Approximate values from a learned model (not simulated directly).

## amorphous Ta84Y11Zr5 oxide
ML-r2SCAN with HSE06's shift results
remark: a learned potential made the glass; this method failed a lab check
estimated E$_{Tauc}$: 4.71 eV